Surrogate-model predictions for known or invented materials:

With ML-r2SCAN meta-GGA, we obtain for hexagonal CaPd<sub>2</sub>Au<sub>3</sub> (P6/mmm) a Debye temperature of 238 K.